Surrogate-model predictions

{"formula": "2H-WSe2", "case": "Cu_W-V_W complex", "xc": "surrogate HSE06", "binding energy (positive if they attract) (Cu_W(0) + v_W(0) → Cu_W–v_W(0)) [eV]": 1.44}
{"formula": "4H-SiC", "case": "Cl_C-Cl_C complex", "xc": "estimated HSE06", "binding energy for Cl_C(+1) + Cl_C(+1) → Cl_C–Cl_C(+2) [eV]": 0.76}
{"formula": "cubic CdTe", "case": "nearest-neighbor pair of a H atom at an interstitial site and a C atom occupying a Cd site", "xc": "ML-predicted HSE06", "remark": "shallow levels aren't counted", "position of the +1/-1 level above the VBM [eV]": 1.38}
{"formula": "CaF2", "sg": "Fm-3m", "case": "Sc-on-Ca substitution as a nearest neighbour of one Sn atom in place of a host Ca atom", "xc": "ML-HSE06", "reaction energy gain for Sc_Ca(0) + Sn_Ca(-2) → Sc_Ca–Sn_Ca(-2) [eV]": 0.78}
{"formula": "Ga2O3", "sg": "C2/m", "case": "+2 state of C on the O site paired with a O vacancy, β-phase", "xc": "estimated r2SCAN", "migration barrier [eV]": 2.35}
{"formula": "rutile SnO2", "case": "nearest-neighbour pair of a vacancy on the Sn sublattice and substitutional Sr on the Sn site", "xc": "estimated HSE06", "defect-pair binding energy for Sr_Sn(-1) + v_Sn(0) → Sr_Sn–v_Sn(-1) [eV]": 2.33}
{"formula": "TiC", "case": "Li substituting C and migrating via a C vacancy, rock-salt", "xc": "ML-estimated r2SCAN", "hopping barrier for long-range diffusion [eV]": 4.29}
{"formula": "α-quartz SiO2", "case": "F on O's site next to Sr on Si's site", "xc": "ML-predicted HSE06", "remark": "shallow levels aren't counted", "ε(+2/+1) above the valence band maximum [eV]": 0.48}